Machine-learning estimates, not calculations

| formula | space group | case | theory | complex binding energy for total charge +3 [eV] |
|---|---|---|---|---|
| InGaZnO4 | P2/m | P_Zn-Ta_In pair, an ordered alloy | ML-HSE06 | -0.33 |